# Neural-network predictions for real and hypothetical materials (not calculations)

ML-r2SCAN gives the (101̄1) AgMn₃Hf₃LiO₆ surface [R3̄m, #166] a γ_surf of 1.2 J/m^2. ML-r2SCAN gives the (10-2) surface of GdNb3O9 [P21/m] a γ_surf of 0.8 J/m^2. ML-r2SCAN+rVV10 gives the (21̄1̄1) Zr₂In₇As₆ surface [P3̄1m, #162] a γ_surf of 0.6 J/m^2. ML-r2SCAN+rVV10 predicts that the (10-11) surface of PdSn [P63/mmc] has a γ_surf of 1.3 J/m^2.